Estimates for ideal, clean interfaces

Q: What does ML-estimated r2SCAN+rVV10 give for barium ditelluride (112) on top of magnesium cyanamide (01-12)?
A: The interfacial work of separation is 0.46 J/m2.